Output of a DFT surrogate for possibly hypothetical materials:

Cs2Cu3Ag4Hg3I18 (P21, no. 4)
functional: ML-HSE06
predicted VBM–CBM gap: 0.75 eV

RaBaCl4 (C2/c, no. 15)
functional: ML-HSE06
predicted VBM–CBM gap: 6.42 eV

Sr2AuSb2 (C2/m, no. 12)
functional: ML-HSE06
predicted VBM–CBM gap: 0.00 eV

GaNbF6 (P312, no. 149)
functional: ML-HSE06
predicted VBM–CBM gap: 4.41 eV

AuTaO4 (C2/c, no. 15)
functional: ML-HSE06
predicted VBM–CBM gap: 3.15 eV

BaGa2Te4 (I422, no. 97)
functional: ML-DD-r2SCANH with spin-orbit coupling
predicted VBM–CBM gap: 1.32 eV

Sr3YCr2O8 (P1)
functional: ML-HSE06
predicted VBM–CBM gap: 1.74 eV

Ge3Te4S2 (P3m1, no. 156)
functional: ML-HSE06+D3
predicted VBM–CBM gap: 0.00 eV

HfZr5O12 (Cmmm, no. 65)
functional: ML-HSE06
predicted VBM–CBM gap: 4.99 eV

InGaSeS2 (Pnma, no. 62)
functional: ML-HSE06
predicted VBM–CBM gap: 2.44 eV

CuTi4O4·4H2O (C2/c)
functional: ML-HSE06
predicted VBM–CBM gap: 1.63 eV

Cs3MoF8 (I-42m, no. 121)
functional: ML-HSE06
predicted VBM–CBM gap: 3.12 eV

MnCaF5·2H2O (Imma, no. 74)
functional: ML-HSE06
predicted VBM–CBM gap: 4.00 eV

Ba3SrZn8N8 (Pnma, no. 62)
functional: ML-HSE06
predicted VBM–CBM gap: 1.69 eV

Li3AlGeO5 (Pna21, no. 33)
functional: ML-HSE06
predicted VBM–CBM gap: 5.98 eV

PdSiGa2O6 (I-42d)
functional: ML-GW (G0W0 from r2SCAN)
predicted VBM–CBM gap: 3.70 eV

aluminum niobate (AlNbO4) (P21/c, no. 14)
functional: ML-HSE06
predicted VBM–CBM gap: 3.55 eV

ReAlGe (P4/nmm, no. 129)
functional: ML-HSE06
predicted VBM–CBM gap: 0.70 eV

Sr2CdAsP (Cmc21)
functional: ML-HSE06
predicted VBM–CBM gap: 1.42 eV

Li2Tl2InAgCl12 (P31, no. 144)
functional: ML-HSE06
predicted VBM–CBM gap: 2.07 eV

CaNiBO4F (C2/c, no. 15)
functional: ML-HSE06
predicted VBM–CBM gap: 1.72 eV

BaSn3Mo4O16 (Cmmm, no. 65)
functional: ML-HSE06
predicted VBM–CBM gap: 2.25 eV

K7InGa9Sb31 (I-43m, no. 217)
functional: ML-QSGW
predicted VBM–CBM gap: 1.06 eV

Cd21Te22S (P-1)
functional: ML-HSE06
predicted VBM–CBM gap: 1.18 eV

Sb17RuAuS16 (R3m, no. 160)
functional: ML-HSE06
predicted VBM–CBM gap: 0.84 eV

Zr3Si2W6O28 (C2/c, no. 15)
functional: ML-G0W0 with spin-orbit coupling
predicted VBM–CBM gap: 5.56 eV

TlAlN2 (R32)
functional: ML-HSE06
predicted VBM–CBM gap: 1.12 eV

RbInP (P63/mmc)
functional: ML-HSE06
predicted VBM–CBM gap: 0.69 eV

CuHfPO (R3m)
functional: ML-HSE06+D3
predicted VBM–CBM gap: 0.75 eV

CdLa4Te3 (Im-3m, no. 229)
functional: ML-HSE06
predicted VBM–CBM gap: 0.00 eV

SrCaMn2Sb2H2 (P3m1, no. 156)
functional: ML-HSE06
predicted VBM–CBM gap: 1.40 eV

LiSn2Te3 (Immm, no. 71)
functional: ML-HSE06
predicted VBM–CBM gap: 0.00 eV